Compound & Space group & System & Theory & Result \\
\hline
Ti$_3$SiC$_2$(10-10) slab & P6$_3$/mmc & - & an ML model of the study of adsorption in HSE06+D4 (starting from r²SCAN's structures) & OH adsorption energy (HSE06+D4) -1.30 eV \\
scandium iridium telluride ScIrTe$_3$ & Cmm2 & (201) face & ML-RPBE & ΔE_O (RPBE) 0.20 eV \\
TbPd5Sb & P4/mmm, #123 & (001)-oriented surface & ML-DFT (r2SCAN) & C adsorption energy (r2SCAN) 2.58 eV \\
intermetallic Mo$_2$CuGa$_5$(111) slab & P-4m2 & - & ML-DFT (r2SCAN) & H adsorption energy (r2SCAN) -0.57 eV \\